Machine-learning estimates, not calculations

compound	case	functional	remark	result
baddeleyite-type HfO2	Se replacing an O atom paired with interstitial O	estimated HSE06	-	energy gain upon Se_O(0) + O_i(0) → Se_O–O_i(0) 1.67 eV
4H-SiC	Ti-on-Si substitution adjacent to Se on the C sublattice	ML-HSE06	shallow levels aren't counted	transition level above valence band (+1/0) 2.6 eV